ML-r²SCAN with HSE06's shift gives amorphous gallium aluminum oxynitride (Al/(Ga+Al) = 0.27, N/(N+O) = 0.33) (remark: a learned potential made the glass; this method failed a lab check) an estimated Tauc gap energy E_T of 3.15 eV. ML-r²SCAN gives Bi4 Fe2 O15 Y4 (space group I-4) a mean κ_lat at 300 K with no phonon–isotope scattering (r2SCAN phonon BTE) of 1.35 W/(m K). ML-r²SCAN with HSE06 band edges predicts that N on O's site in Mg3ZnO4 (space group Cm) (in the growth that favours it most) (remark: further charges may be stable) has a defect formation energy E^f for a mid-gap Fermi level of 2.97 eV. ML-r²SCAN+rVV10 predicts that Hf3V4InGa2N2 (space group P3m1) has a plasma frequency ω_p of 1.96 eV.